crystal  space group  case  method  remark  result
NaGaSn2P4  I-4, no. 82  -  ML-hybrid DFT (HSE06)  -  estimated band-gap energy 1.40 eV
Sc3Zn3Ga2Ag3S11  P2_1/c, no. 14  -  ML-r²SCAN and r²SCAN+rVV10  -  high-frequency relative permittivity 7.24
RbMgInP2  C2/m, no. 12  -  ML-r²SCAN and r²SCAN+rVV10  -  high-frequency relative permittivity 6.51
CuSbS  Pnma, no. 62  -  ML-r²SCAN+rVV10  -  modulus of rigidity 25.8 GPa
non-crystalline B10C62O10Si18 (2.525 g/cc)  -  -  ML-r²SCAN+rVV10  a learned potential made the glass  modulus of elasticity in tension 231 GPa
Pt4Ge5  C2/c, no. 15  -  ML-DFT (r2SCAN)  -  estimated band-gap energy 0.00 eV
ordered Mg0.6Hg0.4Te  I-4m2, no. 119  -  ML-r²SCAN+rVV10  -  modulus of rigidity 13.1 GPa
Ba2Ta2O7  Cmcm  interstitial H  an ML model of the study of a defect (r²SCAN, against HSE06's band edges, with one trapped carrier's self-interaction removed)  further charges may be stable  defect formation energy at mid-gap under the most favorable growth conditions -0.34 eV
AlMnOs  Ama2, no. 40  -  ML-DFT (r2SCAN)  -  modulus of rigidity 98 GPa
La3Hf2InO10  P1  at 300 K  ML-DFT (r2SCAN)  -  lattice thermal conductivity without isotope scattering 2.98 W/m-K
SrNiO2  P4/mmm  -  ML-hybrid DFT (HSE06)  -  electron band mass 0.64 mₑ
PaGe3  Pm-3m, no. 221  -  ML-DFT-PBEsol  -  modulus of rigidity 64 GPa